Values estimated by a neural network for real and hypothetical materials:

[ML-DFT-HSE06] Ho2Rb2TeS3 (space group No. 156) (remark: 4f levels left out): estimated band gap = 1.70 eV
[ML-DFT-HSE06] Zr4AlTlFe2C4 (space group P4mm): estimated band gap = 0.00 eV
[ML-DFT-HSE06] Ti4In2O (space group Fd-3m): estimated band gap = 0.00 eV
[ML-HSE06+D3] CdZn3Te4 (space group I-42m): estimated band gap = 2.09 eV
[ML-DFT-HSE06] Na4SnTe4 (space group P212121): estimated band gap = 1.82 eV
[ML-DFT-HSE06] AuCaGe3 (space group No. 11): estimated band gap = 0.00 eV
[ML-DFT-HSE06] RuFe3Al16Mn12Lu2 (space group No. 166): estimated band gap = 0.00 eV
[ML-DD-r²SCANH with spin-orbit coupling] Ga2Cd2Te5 (space group No. 5): estimated band gap = 1.72 eV
[ML-DFT-HSE06] PtMg2Ag3O6 (space group No. 12): estimated band gap = 0.00 eV
[ML-HSEsol] AuGeTeO6 (space group No. 15): estimated band gap = 1.98 eV
[ML-DFT-HSE06] (ClO2)Sc4Ge4OF27 (space group P1): estimated band gap = 3.79 eV
[ML-DFT-HSE06] Sr2YAlO5 (space group Fmmm): estimated band gap = 4.94 eV
[ML-DFT-HSE06] ordered Cs0.75Rb0.25Au (space group No. 194): estimated band gap = 1.32 eV
[ML-DD-RSH-CAM with spin-orbit coupling] MgCdIn2Ge8N14 (space group P1): estimated band gap = 3.31 eV
[ML-DFT-HSE06] TiGaLaMgO6 (space group No. 146): estimated band gap = 5.08 eV
[ML-DFT-HSE06] Pb3CuTaMgS7 (space group No. 62): estimated band gap = 1.93 eV